Estimated by a model fitted to DFT

We ran estimated DFT-HSE06 on the C_O–Lu_Hf pair in o-HfO2 in No. 29 (remark: shallow levels aren't counted) and found that its (+2/+1) charge transition level above the VBM is 3.05 eV.